ML estimates (not first-principles results):

ML-r²SCAN predicts that cubic LiTa₆SiPd₂Se₈ (P-43m) has an absorption of a small sphere in water (400 to 700 nm) of 10 μm²/μm³. ML-r²SCAN gives monoclinic Ag₃P₃SeS₂O₃ (P2₁) an elastic constant (C12) of 19 GPa. ML-r²SCAN predicts that monoclinic Ir₈PtGa₂ (C2/m) has a formation energy with spin-orbit coupling of -0.1 eV/atom. ML-r²SCAN gives rhombohedral Sc₈GeP₃Sb₄ (R-3m) a reflectance (633 nm) of 41 %.